| formula | symmetry | case | functional | result |
|---|---|---|---|---|
| (001)-oriented HfNi2Si2 surface | I4/mmm | - | ML-RPBE | ΔE_ads(CO) at the RPBE level -1.4 eV |
| (010)-oriented ErCoGa surface | Pnma | - | ML-r²SCAN | r2SCAN E_ad(OH) -2.2 eV |
| (12-1)-oriented YInAl2O6 surface | P21/m | - | ML-r²SCAN | DFT-r2SCAN adsorption energy of atomic hydrogen -0.1 eV |
| (11-1)-oriented Y16Bi15VO48 surface | P1 | - | an ML model of the study of adsorption in HSE06 (starting from r2SCAN's structures) | E_ad of S using HSE06 -0.4 eV |
| (01-15)-oriented Bi3Te2 surface | R-3m | - | ML-RPBE | E_ad of N using RPBE 1.6 eV |
| (102)-oriented HfTa2N surface | P4/nmm | - | an ML model of the study of adsorption in HSE06 (starting from r2SCAN's structures) | E_ad of H using HSE06 -1.3 eV |
| (01-11)-oriented ZrNbGeC surface | P-3m1 | - | an ML model of the study of adsorption in HSE06+D4 (starting from r2SCAN's structures) | hydrogen adsorption energy E_ads at the HSE06-D4 level -0.8 eV |
| (105)-oriented Pd2TeHg surface | I4/mmm | - | ML-r²SCAN | DFT-r2SCAN adsorption energy of atomic oxygen 2.0 eV |
| Fe9Ni4Bi2C3 | I4/mmm | (112) surface | ML-r²SCAN | DFT-r2SCAN adsorption energy of atomic oxygen -0.5 eV |
| (0001)-oriented Ca2Ni2I surface | P63/mmc | - | ML-r²SCAN | DFT-r2SCAN adsorption energy of atomic nitrogen -0.4 eV |
| (010)-oriented TiScCu surface | Cmcm | - | an ML model of the study of adsorption in HSE06 (starting from r2SCAN+rVV10's structures) | E_ad of S using HSE06 -3.8 eV |
| Si6Bi2Pd7PtRh3 | R3m | (11-20) surface | ML-RPBE | ΔE_ads(OH) at the RPBE level -0.5 eV |
| TaNi3 | I4/mmm | (001) surface | an ML model of the study of adsorption in HSE06 (starting from r2SCAN+rVV10's structures) | adsorption energy E_ads of CO calculated with the HSE06 hybrid functional -2.0 eV |
| La2Rh5B4 | Fmmm | (010) surface | ML-RPBE | ΔE_ads(OH) at the RPBE level -2.0 eV |
| (110)-oriented CsCuAl2Se4 surface | Ima2 | - | an ML model of the study of adsorption in HSE06 (starting from r2SCAN's structures) | adsorption energy E_ads of CO calculated with the HSE06 hybrid functional -0.4 eV |
| (20-21)-oriented Hf6ScTiAs8 surface | P63/mmc | - | ML-RPBE | E_ad of H using RPBE -0.8 eV |